Estimated by a model fitted to DFT

According to surrogate r²SCAN+rVV10, Pd₃S(110) on top of ErSb(100) has an interface separation energy of 2.23 J/m2. At the surrogate r²SCAN+rVV10 level, BaZnOS(010) on top of Cu₂CdGeTe₄(001) shows an interface separation energy of 0.55 J/m2. According to surrogate r²SCAN+rVV10, NiSb₂(101) on top of Ba₂ZrO₄(001) (remark: this method failed a lab check: work of separation) has an interface separation energy of 0.54 J/m2. At the surrogate r²SCAN+rVV10 level, Co₂FeAl(110) on top of Pb₂ZrTiO₆(110) [perovskite (100)] (remark: this method failed a lab check: work of separation) shows an interface separation energy of 1.31 J/m2.